# Properties predicted by machine learning for materials that may not exist (not calculations)

1. rutile-type RuO2(100) contact on loellingite FeAs2(010): ML-r2SCAN+rVV10 with HSE06 band edges (remark: this method failed a lab check) Schottky barrier Φn 0.35 eV